ML-r²SCAN gives La2Ni2Ir (C2/m) a mean sound velocity v_m of 1.74 km/s. ML-r2SCAN+rVV10 and r2SCAN gives AgCd2GaSe2O2 (Cm) a maximum longitudinal piezoelectric coefficient e_33* of 0.69 C/m². ML-r²SCAN gives GdCuS2 (P21/c, #14) a bulk modulus under hydrostatic loading of 83 GPa. ML-r²SCAN gives Sr3Pd4Al7 (C2/m, #12) a reflectance at 450 nm of 54.5 %. ML-r2SCAN+rVV10 gives Bi3ScTe6 (R-3) a highest long-wavelength LO phonon frequency ω_LO of 219 cm⁻¹. ML-r²SCAN predicts that GaAl7N8 (Cm) (at 300 K) has a τ_median of heat-conducting phonons of 74 ps. ML-r2SCAN+rVV10 and r2SCAN predicts that Ba3Tl2SnTe3Se4 (P21/m, #11) has a binding energy of the hole polaron of 31 meV. ML-r²SCAN predicts that Mn8ScGa2 (C2/m, #12) has a mean ε2 over 800–2500 nm (interband only, no Drude term) of 39.0. ML-r²SCAN predicts that Nb13In3 (Fm-3, #202) has a CIELAB lightness of 80.9. ML-r2SCAN+rVV10 and r2SCAN gives BaAs2S4 (P1, #1) a maximum energy harvesting figure of merit of 1.62 GPa. ML-r2SCAN+U predicts that Mn4NiO5 (C2/m, #12) (at T = 300 K) has a thermal diffusivity α (lattice only) of 2.78 mm²/s. ML-r²SCAN predicts that La2WAl4Ge3 (P-4m2, #115) has an energy of the lowest-lying plasmon of 14.7 eV. ML-r2SCAN+rVV10 gives Pm-3m PrHg(110) on R-3m CdCN2(01-12) an interface dipole Δ of -0.11 eV. ML-r²SCAN gives YSiAu (Pnma, #62) a mean ε2 over 800–2500 nm (interband only, no Drude term) of 21.1. ML-r²SCAN predicts that Na2SnTeO6 (P21/c, #14) has an effective mass of the electron polaron of 0.51 mₑ. ML-r²SCAN predicts that PbSi7P10 (P1, #1) has a gravimetric heat capacity at constant volume (298 K) of 0.508 J/g·K. ML-r²SCAN predicts that Zr2AgGa3 (Fmmm, #69) has a mean ε2 over 800–2500 nm (interband only, no Drude term) of 27.7. ML-r2SCAN+rVV10 gives Bi3Ge (R3m, #160) a bulk modulus under hydrostatic loading of 35 GPa. ML-r2SCAN+rVV10 predicts that a gold(111) (Fm-3m)/potassium trisulfide (010) (Cmc21) stack, fit 3 has a shortest interatomic distance across the interface of 2.53 Å. ML-r2SCAN+U and HSE06 predicts that AgCoSeO4 (P21/c, #14) has a refractive index of 1.92. ML-r²SCAN predicts that magnesium nitride (Mg3N2) (R-3c, #167) (at T = 300 K) has a heat-capacity-weighted anharmonic linewidth (% of frequency) of 1.11. ML-r²SCAN predicts that Ta3BMoPtC2 (C2/m, #12) has a bulk modulus under hydrostatic loading of 287 GPa. ML-r²SCAN predicts that ordered Hf2.5Ti0.5Ru2 (P4/mmm, #123) has a real dielectric function ε_1(633 nm) of 4.4. ML-r²SCAN gives ZnCu2Ag (Fm-3m, #225) an imaginary part of the relative permittivity at 633 nm of 1.5.